# Surrogate-model predictions for possibly hypothetical materials (not calculations)

1. Cd₂LaPd in #63: ML-r2SCAN reflectance (650 nm) 54 %
2. Al₃Ge₆Pt₈Sn₄ in #31: ML-r2SCAN reflectance (650 nm) 52 %
3. PdPt₂Ta₂ in #71: ML-r2SCAN reflectance (650 nm) 54 %
4. Ba₃GePdRh₂Te₃ in #65: ML-r2SCAN+rVV10 reflectance (650 nm) 38 %
5. CuMg₂S₄ in #139: ML-r2SCAN reflectance (650 nm) 37 %
6. Au₄In₂Pd₃Zn₂ in #164: ML-r2SCAN reflectance (650 nm) 75 %
7. Y2ScMg in P4/mmm: ML-r2SCAN reflectance (650 nm) 52 %
8. AuCaN₂Sc₆Te₂ in #164: ML-r2SCAN reflectance (650 nm) 39 %
9. CaAuMg in Pnma: ML-r2SCAN reflectance (650 nm) 69 %
10. Co₂NiTe₆ in #12: ML-r2SCAN+rVV10 reflectance (650 nm) 53 %
11. Au₄Ba₃In₂Zn₂ in #164: ML-r2SCAN reflectance (650 nm) 60 %
12. Be6Cu5P3Ir3 in P-6m2: ML-r2SCAN reflectance (650 nm) 51 %
13. In₄Ti₅V₂ in #44: ML-r2SCAN reflectance (650 nm) 54 %
14. HfTi₂ in #139: ML-r2SCAN reflectance (650 nm) 57 %
15. Ca6Cu23 in Fm-3m: ML-r2SCAN reflectance (650 nm) 71 %
16. CuMoTi₂ in #225: ML-r2SCAN reflectance (650 nm) 61 %